- Ni17ZnCa3Ba2 (Imma, #74): ML-r²SCAN reflectance (λ = 550 nm) 57 %
- Sn4PTe3 (P4/mmm, #123): ML-r²SCAN+rVV10 reflectance (λ = 550 nm) 72 %
- Cu3CaPb4O9 (Pm-3n, #223): ML-r²SCAN reflectance (λ = 550 nm) 17 %
- Ta15N3F2 (Pm-3m): ML-r²SCAN reflectance (λ = 550 nm) 55 %
- AgVSc2N (P4/mmm, #123): ML-r²SCAN reflectance (λ = 550 nm) 48 %
- GaPdHf (P-62c, #190): ML-r²SCAN reflectance (λ = 550 nm) 55 %
- Sr2MgSnGe2Pt4 (P4/mmm): ML-r²SCAN reflectance (λ = 550 nm) 55 %
- PtCa3Sr (Pm-3m, #221): ML-r²SCAN reflectance (λ = 550 nm) 60 %
- In2Pd9Ti (P4/mmm, #123): ML-r²SCAN reflectance (λ = 550 nm) 67 %
- Rh3Pt4Sn4Ag4Sc2 (R3m, #160): ML-r²SCAN reflectance (λ = 550 nm) 50 %
- Ni6LiZr (P-6m2, #187): ML-r²SCAN reflectance (λ = 550 nm) 59 %
- Ti2PdSn (P4/mmm): ML-r²SCAN reflectance (λ = 550 nm) 48 %
- Co8Ga4Ca3Sr9 (Cmmm, #65): ML-r²SCAN reflectance (λ = 550 nm) 49 %
- BiLa4Te3 (I4/mmm, #139): ML-r²SCAN+rVV10 reflectance (λ = 550 nm) 25 %
- W3Zr2B3 (P21/m, #11): ML-r²SCAN reflectance (λ = 550 nm) 52 %
- Rh4IrYSi2 (P4/mmm, #123): ML-r²SCAN reflectance (λ = 550 nm) 58 %
- ReB (P63/mmc, #194): ML-r²SCAN reflectance (λ = 550 nm) 51 %
- Nb3TaTi (C2/m, #12): ML-r²SCAN reflectance (λ = 550 nm) 50 %
- PbLa4TeS2 (P2/m, #10): ML-r²SCAN+rVV10 reflectance (λ = 550 nm) 30 %
- ZnGa2W (P4/mmm, #123): ML-r²SCAN reflectance (λ = 550 nm) 47 %
- AuIrZr6 (I4/mmm, #139): ML-r²SCAN reflectance (λ = 550 nm) 62 %
- Ca7La7As10P2 (Pmn21): ML-r²SCAN reflectance (λ = 550 nm) 34 %
- ScUInNi9 (F-43m): ML-r²SCAN reflectance (λ = 550 nm) 61 %
- PtRhNbCo (Pmmm, #47): ML-r²SCAN reflectance (λ = 550 nm) 64 %
- Ga2Co3Ti2 (R-3m, #166): ML-r²SCAN reflectance (λ = 550 nm) 50 %
- GaNb2Ge (F-43m, #216): ML-r²SCAN reflectance (λ = 550 nm) 50 %
- CuAuZr2 (P21/m, #11): ML-r²SCAN reflectance (λ = 550 nm) 51 %
- Ir8La4P7 (P21/m, #11): ML-r²SCAN reflectance (λ = 550 nm) 44 %
- Zn2Sr3Sb4 (C2/m, #12): ML-r²SCAN+rVV10 reflectance (λ = 550 nm) 41 %
- Ru2ZnAu2Sr (P-3m1, #164): ML-r²SCAN reflectance (λ = 550 nm) 57 %
- TaHgS2 (R-3m, #166): ML-r²SCAN+rVV10 reflectance (λ = 550 nm) 42 %
- Al7Ag2 (P-31m, #162): ML-r²SCAN reflectance (λ = 550 nm) 82 %